Rough figures, taken from calculations and perturbed at random

A nearest-neighbor In_Hf–Mg_Hf pair in monoclinic HfO2 (No. 14) was studied in approximate HSE (remark: the host may rearrange around In_Hf–Mg_Hf(0)), where its (0/1−) charge transition level below the CBM equals 4.6 eV.